Q: What does ML-DFT-HSE06 give for Al₅O₃N₃ [Pmm2]?
A: The clamped-ion dielectric permittivity ε(∞) is 3.26.

Task: estimate the ML-r2SCAN+rVV10 result for amorphous Hf78Lu22 oxide (remark: a learned potential made the glass).
Answer: formation energy -3.75 eV per atom

Q: What does ML-DFT-r2SCAN give for a-SiLaAlOxNy (Si:La:Al = 41:39:20, O:N = 77:23) (remark: a learned potential made the glass)?
A: The formation energy is -2.84 eV per atom.

Q: What does ML-DFT-r2SCAN give for ErPtSi₂ [Immm]?
A: The ΔH_f is -1.04 eV per atom.